Learned estimates of DFT results for known or invented materials (not simulated directly).

Calculations on an Au2Ni5Th(114) slab (I4/mmm) with an ML model of the study of adsorption in HSE06+D4 (starting from r²SCAN's structures) yield an adsorption energy of H by HSE06+D4 of -0.92 eV.